# Machine-learning estimates for materials that may not exist

Crystal  Method  Remark  Separation energy per unit area [J m-2]
2L-Bi₂Te₃  ML-r2SCAN+rVV10  this method failed a lab check  0.30
2L-TaZrSe₄  ML-r2SCAN+rVV10  this method failed a lab check  0.33
bilayer RhTeCl  ML-r2SCAN+rVV10  this method failed a lab check  0.29
bilayer CrAg2Se4  ML-r2SCAN+rVV10  this method failed a lab check  0.35
bilayer Co2Si2O5(OH)4 (group 1)  ML-r2SCAN+rVV10  this method failed a lab check  0.48
bilayer TiCl3 (group 151)  ML-r2SCAN+rVV10  this method failed a lab check  0.19
2L-PtI₂  ML-r2SCAN+rVV10  this method failed a lab check  0.31
2L-Na₂MgTe₂O₆(H₂O)₂  ML-r2SCAN+rVV10  this method failed a lab check  0.40
bilayer FeOCl  ML-r2SCAN+rVV10  this method failed a lab check  0.22
2L-AgNH₃I  ML-r2SCAN+rVV10  this method failed a lab check  0.30
2L-Mn₃I₂Te₆  ML-r2SCAN+rVV10  this method failed a lab check  0.38
2L-CdCoS₄  ML-r2SCAN+rVV10  this method failed a lab check  0.58
2L-SrBr₂(H₂O)₂  ML-r2SCAN+rVV10  this method failed a lab check  0.47
2L-Tl₂Hf(OH)₆  ML-r2SCAN+rVV10  this method failed a lab check  0.47
2L-GaNH₃F₃  ML-r2SCAN+rVV10  this method failed a lab check  0.54
2L-CaN₂Se₆  ML-r2SCAN+rVV10  this method failed a lab check  0.25